Surrogate-model predictions

According to surrogate r2SCAN+rVV10, a film of cubic Xe(111) on orthorhombic BaBr2(001) has an interface separation energy of 0.14 J/m^2.
According to surrogate r2SCAN+rVV10, a film of cubic HfC(100) on cubic YMg(100) has an interface separation energy of 2.17 J/m^2.
According to surrogate r2SCAN+rVV10, a film of fcc Cu(100) on rhombohedral RbHoS2(0001) (remark: this method failed a lab check: work of separation) has an interface separation energy of 0.32 J/m^2.
At the surrogate r2SCAN+rVV10 level, a film of cubic Yb(111) on orthorhombic Si2N2O(100) (remark: this method failed a lab check: work of separation) shows an interface separation energy of 3.52 J/m^2.
At the surrogate r2SCAN+rVV10 level, a film of D0a Cu3Al(001) on cubic Ar(111) (remark: this method failed a lab check: work of separation) shows an interface separation energy of 0.19 J/m^2.
At the surrogate r2SCAN+rVV10 level, a film of C15 PrPt2(100) on tetragonal Pt2Si(100) shows an interface separation energy of 3.13 J/m^2.
According to surrogate r2SCAN+rVV10, a film of B1 HoS(100) on cubic Yb(111) has an interface separation energy of 1.27 J/m^2.
According to surrogate r2SCAN+rVV10, a film of A15 W(111) on tetragonal ZrSiSe(001) has an interface separation energy of 1.97 J/m^2.
At the surrogate r2SCAN+rVV10 level, a film of rhombohedral As(0001) on trigonal IrGe4(10-11) shows an interface separation energy of 0.6 J/m^2.
According to surrogate r2SCAN+rVV10, a film of cubic Laves phase LuIr2(100) on tetragonal ZrSiSe(001) has an interface separation energy of 1.64 J/m^2.
According to surrogate r2SCAN+rVV10, a film of orthorhombic PtGe2(110) on orthorhombic Ag2BaSnSe4(010) (remark: this method failed a lab check: work of separation) has an interface separation energy of 0.74 J/m^2.
According to surrogate r2SCAN+rVV10, a film of cubic PbSe(100) on orthorhombic Ba2In2O5(100) has an interface separation energy of 1.15 J/m^2.
At the surrogate r2SCAN+rVV10 level, a film of cubic Ar(110) on rhombohedral LaAlO3(0001) shows an interface separation energy of 0.16 J/m^2.
According to surrogate r2SCAN+rVV10, a film of hexagonal Co(10-10) on cubic GaSb(110) (remark: this method failed a lab check: work of separation) has an interface separation energy of 2.06 J/m^2.
According to surrogate r2SCAN+rVV10, a film of cubic PbTe(100) on monoclinic Cu2SiSe3(010) has an interface separation energy of 0.45 J/m^2.
At the surrogate r2SCAN+rVV10 level, a film of cubic ScPt3(111) on cubic MgAl2O4(111) (remark: this method failed a lab check: work of separation) shows an interface separation energy of 2.85 J/m^2.
At the surrogate r2SCAN+rVV10 level, W(110) deposited on rhenium diboride-type ReB2(10−10) (remark: this method has passed no lab check, and failed one on pairs that react) shows a work of interfacial separation per unit area of 5.8 J/m^2.
According to surrogate r2SCAN+rVV10, P63/mmc Sm(0001) on Pbcn Mo2C(101) has an interface separation energy of 3.77 J/m^2.
According to surrogate r2SCAN+rVV10, I4/mmm In(001) on Fddd TiSi2(111) has an interface separation energy of 1.31 J/m^2.
According to surrogate r2SCAN+rVV10, Al3Sc(111) deposited on niobium monoxide-type NbO(110) (remark: this method has passed no lab check, and failed one on pairs that react) has a work of interfacial separation per unit area of 2.81 J/m^2.
According to surrogate r2SCAN+rVV10, a film of tetragonal PdHg(111) on orthorhombic WTe2(001) has an interface separation energy of 0.98 J/m^2.
At the surrogate r2SCAN+rVV10 level, a film of hexagonal YB2(10-11) on B1 LiF(100) (remark: this method failed a lab check: work of separation) shows an interface separation energy of 0.65 J/m^2.
At the surrogate r2SCAN+rVV10 level, Fm-3m Cs2GeF6(110) on R-3m KSmS2(10-14) shows an interface separation energy of 0.38 J/m^2.
According to surrogate r2SCAN+rVV10, a film of A15 W(110) on hexagonal Cd(0001) has an interface separation energy of 2.75 J/m^2.